Calculated results with some random noise added

Q: What does approximate HSE06 give for a nearest-neighbor pair of Cl in place of one O atom and Ca on the Zr site in monoclinic ZrO2 (remark: the host may rearrange around Ca_Zr–Cl_O(+2); a lower state of Ca_Zr–Cl_O(+2) may be missing; the host may rearrange around Ca_Zr–Cl_O(+1))?
A: The charge transition level (+2/+1) below the conduction band minimum is 4.53 eV.